Br on Se's site in BiSe2 (space group C2/m) was studied in ML-HSE06 (remark: further charges may be stable), where its (0/+1) CTL above the VBM equals 1.1 eV.